Machine-learning estimates, not calculations

Within estimated HSE06, vanadium at an interstitial site next to a substitutional Re impurity at the Hf site in monoclinic HfO2 (remark: shallow levels aren't counted) is found to have a (6+/5+) charge transition level above the VBM of 1.38 eV. The Se_P-Cu_i complex in zinc-blende InP was studied in surrogate HSE06 (remark: shallow levels aren't counted), where its (+2/0) level measured from the valence band maximum equals 1.35 eV. The nearest-neighbour configuration of Cl on the S sublattice and the Ti-on-W substitution in 2H-WS2 was studied in ML-HSE06 (remark: shallow levels aren't counted), where its 0/-1 ionization level above the VBM equals 0.16 eV. Within estimated HSE06, the Mn_i defect and a vacant B site side by side in bulk hexagonal BN (remark: shallow levels aren't counted) is found to have a (-1/-2) level measured from the valence band maximum of 5.1 eV. Within surrogate HSE06, Ga on the Ce sublattice next to a vacant O site in ceria (CeO2) (Fm-3m) (remark: shallow levels aren't counted) is found to have a thermodynamic +1/-1 level above the valence band of 2.88 eV. Within ML-predicted HSE06, Cl occupying one O site directly beside one C atom in place of a host O atom in zincite (ZnO) (remark: shallow levels aren't counted) is found to have a E(+3/+1) − E_VBM of 0.36 eV. A single Pd atom replacing Si in the first coordination shell of Pt at a site normally held by Si in c-Si was studied in ML-predicted HSE06 (remark: shallow levels aren't counted), where its 0/-1 level, VBM-referenced equals 0.83 eV. The first-neighbour pair formed by the S_O substitutional defect and N at a site normally held by O in alpha-Al2O3 (R-3c) was studied in ML-predicted HSE06 (remark: shallow levels aren't counted), where its transition level above valence band (+4/+3) equals 0.37 eV.